Rough figures, taken from calculations and perturbed at random

* wurtzite GaN in P63mc, O on N's site next to S on N's site: approximate HSE06 binding energy (positive if they attract) (O_N(+1) + S_N(+1) → O_N–S_N(+2)) -0.61 eV
* polar orthorhombic hafnium oxide in Pca2$_1$, complex formed by a La-for-Hf substitution and a Ta-for-Hf substitution: approximate HSE06 (remark: the host may rearrange around La_Hf–Ta_Hf(+2); the host may rearrange around La_Hf(+1)) binding energy (positive if they attract) (La_Hf(+1) + Ta_Hf(+1) → La_Hf–Ta_Hf(+2)) -0.11 eV
* 4H-silicon carbide, complex formed by a vanadium-for-Si substitution and H at an interstitial site: approximate HSE06 binding energy (positive if they attract) (vanadium_Si(+1) + H_i(+1) → vanadium_Si–H_i(+2)) 0.09 eV
* α-alumina, complex formed by a Ca-for-Al substitution and a Zn-for-Al substitution: approximate HSE06 binding energy (positive if they attract) (Ca_Al(-1) + Zn_Al(-1) → Ca_Al–Zn_Al(-2)) -0.36 eV